Estimated by a model fitted to DFT

- Pm-3n V3Sb(110) on top of P4_2/nmc ZrO2(001): estimated r2SCAN+rVV10 (remark: this method failed a lab check: work of separation) interfacial work of separation 2.7 J/m^2
- Fmmm Cs2P3(111) on top of Fm-3m CdO(100): estimated r2SCAN+rVV10 interfacial work of separation 0.4 J/m^2
- I4/mcm Ba3TiS5(001) on Ima2 Sr2In2O5(100): estimated r2SCAN+rVV10 interfacial work of separation 2 J/m^2
- Ti(0001)/NaTaO3(010) (orthorhombic perovskite type) interface: estimated r2SCAN+rVV10 (remark: this method failed a lab check: a work of adhesion's change between two substrates) interfacial work of separation 1.4 J/m^2
- Cmcm Pd3Te2(010) on I41/amd TiO2(112): estimated r2SCAN+rVV10 (remark: this method failed a lab check: work of separation) interfacial work of separation 0.7 J/m^2
- Pa-3 CuS2(100) on Fd-3m Ge(110): estimated r2SCAN+rVV10 (remark: this method failed a lab check: work of separation) interfacial work of separation 1.1 J/m^2
- Pm-3m CoAl(100) on Pmmn Cu3Sn(001): estimated r2SCAN+rVV10 interfacial work of separation 4.1 J/m^2
- C2/c Cu6Sn5(100) on top of P-4m2 AlInP2(112) [zincblende (110)]: estimated r2SCAN+rVV10 (remark: this method failed a lab check: work of separation) interfacial work of separation 1.2 J/m^2
- P6_3/mmc La(0001) on top of I4_1/amd Sn(100): estimated r2SCAN+rVV10 interfacial work of separation 2.2 J/m^2
- I41/amd Mo2N(001) on Fm-3m Cu(111): estimated r2SCAN+rVV10 interfacial work of separation 3 J/m^2
- Cmcm TiSi2(021) on top of Fm-3m CoSi2(110): estimated r2SCAN+rVV10 interfacial work of separation 3.1 J/m^2
- P-6m2 WC(11-20) on top of P6_3/mmc Al5C3N(0001): estimated r2SCAN+rVV10 (remark: this method failed a lab check: work of separation) interfacial work of separation 2.6 J/m^2
- P-3m1 SrZn2As2(10-11) on top of P-3m1 Nd2O2Se(01-11): estimated r2SCAN+rVV10 interfacial work of separation 0.8 J/m^2
- Pnma YCuS2(100) on top of P-4m2 InGaP2(001) [zincblende (100)]: estimated r2SCAN+rVV10 interfacial work of separation 0.7 J/m^2
- Pm-3m LaZn(110) on top of Fd-3m ZrMo2(110): estimated r2SCAN+rVV10 interfacial work of separation 3.2 J/m^2
- P6_3/mmc ZrNi3(0001) on top of Fm-3m K2Pt(111): estimated r2SCAN+rVV10 (remark: this method failed a lab check: work of separation) interfacial work of separation 1.7 J/m^2